# Output of a DFT surrogate for real and hypothetical materials

Within ML-DFT-r2SCAN, a-Sn–Ge–Si–Te (11 at.% Sn, 17 at.% Ge, 3 at.% Si and 69 at.% Te) (remark: a learned potential made the glass) is found to have a static dielectric constant of 32.4.